Surrogate-model predictions

- Ti(0001) [P6₃/mmc] grown on NbB(001) [Cmcm]: estimated r2SCAN+rVV10 interface separation energy 4.96 J/m²
- Pd₂B(101) [Pnnm] grown on Pd₄S(100) [P4̄2₁c]: estimated r2SCAN+rVV10 interface separation energy 3.8 J/m²
- Ti₃InN(111) [Pm3̄m] grown on PdCu₃(110) [Pm3̄m]: estimated r2SCAN+rVV10 interface separation energy 3.82 J/m²
- Fd-3m TiW(110) [bcc (110)] on F-43m SiGe(110): estimated r2SCAN+rVV10 (remark: this method failed a lab check: work of separation) interface separation energy 3.49 J/m²
- Fm-3m Pd(111) on P63/mmc MnSb(10-10): estimated r2SCAN+rVV10 interface separation energy 2.85 J/m²
- I4/m Hf5Te4(100) on R-3m Bi4Se3(0001): estimated r2SCAN+rVV10 interface separation energy 0.46 J/m²
- Co₂Si(001) [Pnma] grown on PtS(101) [P4₂/mmc]: estimated r2SCAN+rVV10 (remark: this method failed a lab check: work of separation) interface separation energy 2.22 J/m²
- V₂AlC(101̄0) [P6₃/mmc] grown on AuSn(101̄1) [P6₃/mmc]: estimated r2SCAN+rVV10 interface separation energy 1.66 J/m²
- Ti₂C(111) [Fd3̄m] grown on NbBO₄(100) [I4₁/amd]: estimated r2SCAN+rVV10 (remark: this method failed a lab check: work of separation) interface separation energy 4.03 J/m²
- LuMg(110) [Pm3̄m] grown on TaB₂(101̄2) [P6/mmm]: estimated r2SCAN+rVV10 interface separation energy 3.88 J/m²
- R-3m Bi(01-12) on P42/mnm MnF2(100): estimated r2SCAN+rVV10 (remark: this method failed a lab check: work of separation) interface separation energy 0.33 J/m²
- Ag₃Sn(001) [Pmmn] grown on Sm₂O₂Se(011̄1) [P3̄m1]: estimated r2SCAN+rVV10 (remark: this method failed a lab check: work of separation) interface separation energy 0.66 J/m²
- Co(110) [Fm3̄m] grown on TbN(100) [Fm3̄m]: estimated r2SCAN+rVV10 (remark: this method failed a lab check: work of separation) interface separation energy 2.57 J/m²
- Ta(111) [Im3̄m] grown on MoSi₂(001) [I4/mmm]: estimated r2SCAN+rVV10 interface separation energy 4.64 J/m²
- Cmce P(010) on I41/a BaAu2O4(112): estimated r2SCAN+rVV10 interface separation energy 2.32 J/m²
- MnAs(101̄0) [P6₃/mmc] grown on CrB(021) [Cmcm]: estimated r2SCAN+rVV10 interface separation energy 3.14 J/m²
- LuMg(110) [Pm3̄m] grown on Pd₄S(100) [P4̄2₁c]: estimated r2SCAN+rVV10 interface separation energy 4.36 J/m²
- MnIr(101) [P4/mmm] grown on ScRh₃(100) [Pm3̄m]: estimated r2SCAN+rVV10 interface separation energy 4.62 J/m²
- VP(101̄0) [P6₃/mmc] grown on PtO₂(010) [Pnnm]: estimated r2SCAN+rVV10 (remark: this method failed a lab check: work of separation) interface separation energy 3.71 J/m²
- YSi₂(112̄0) [P6/mmm] grown on RuSb₂(101) [Pnnm]: estimated r2SCAN+rVV10 (remark: this method failed a lab check: work of separation) interface separation energy 1.83 J/m²
- Mo(110) on WSi2(110) (molybdenum disilicide structure): estimated r2SCAN+rVV10 (remark: this method has passed no lab check, and failed one on pairs that react) work of interfacial separation per unit area 4.9 J/m²
- TmAu(111) [Pm3̄m] grown on Nb₄AlC₃(0001) [P6₃/mmc]: estimated r2SCAN+rVV10 interface separation energy 3.2 J/m²
- BaMoO₃(111) [Pm3̄m] grown on NbN(101̄0) [P6̄m2]: estimated r2SCAN+rVV10 interface separation energy 2.97 J/m²
- R-3m PtCoO2(0001) on F-43m GaSb(111)A: estimated r2SCAN+rVV10 (remark: this method failed a lab check: work of separation) interface separation energy 3.6 J/m²
- Pm-3m Pd3Sn(110) on F-43m YNiBi(110): estimated r2SCAN+rVV10 (remark: this method failed a lab check: work of separation) interface separation energy 2.56 J/m²
- Cr(110)/MgTiO₃(0001) interface: estimated r2SCAN+rVV10 (remark: this method failed a lab check: a work of adhesion's change between two substrates) work of interfacial separation per unit area 1.01 J/m²
- P4/mmm PdHg(110) on P63/mmc PtSn(10-10): estimated r2SCAN+rVV10 interface separation energy 1.65 J/m²
- InSe(0001) [R3m] grown on CuI(101̄0) [P6₃mc]: estimated r2SCAN+rVV10 interface separation energy 0.29 J/m²
- Pt₂B(0001) [P6₃/mmc] grown on YSi₂(001) [I4₁/amd]: estimated r2SCAN+rVV10 interface separation energy 3.28 J/m²
- Fd-3m LaNi2(110) on Fm-3m Ag(111): estimated r2SCAN+rVV10 interface separation energy 2.37 J/m²
- LaCu₂(101̄1) [P6/mmm] grown on Cu(110) [Fm3̄m]: estimated r2SCAN+rVV10 interface separation energy 2.6 J/m²
- NbSe₃(001) [P2₁/m] grown on Au(100) [Fm3̄m]: estimated r2SCAN+rVV10 interface separation energy 1.05 J/m²